# Surrogate-model predictions for materials that may not exist (not first-principles results)

compound & space group & method & result \\
\hline
ZnInGa5 & P4/mmm, tetragonal & ML-r2SCAN, quasi-harmonic to first order & αV/3 at 300 K (r2SCAN) 25 ×10⁻⁶ K⁻¹ \\
CrB-type TaB & - & ML-r2SCAN & average linear thermal expansivity at T = 300 K 5 ×10⁻⁶ K⁻¹ \\